# Machine-learning estimates for known or invented materials

We ran ML-r2SCAN on Zr6AuBi (No. 69) and found that its atomization energy per atom with SOC is 5.1 eV per atom.

When BaMnPtF8 (P4mm) is calculated with ML-r2SCAN, the atomization energy per atom with SOC is 4.3 eV per atom.

When HfPd7Cu4 (No. 2) is calculated with ML-r2SCAN, the atomization energy per atom with SOC is 4.6 eV per atom.

When Na3SmY2Te6 (C2/m) is calculated with ML-r2SCAN+rVV10, the atomization energy per atom with SOC is 4.0 eV per atom.